Estimates from a network trained on simulations for known or invented materials

ML-r2SCAN shifted to the HSE06 gap gives Sr2H3I (space group Pmc21) a predicted offset of the absorption onset above the band gap of 0.275 eV.

ML-r2SCAN+U shifted to the HSE06 gap predicts that CaAlPbO5 (space group P21/c) has a predicted offset of the absorption onset above the band gap of 0.156 eV.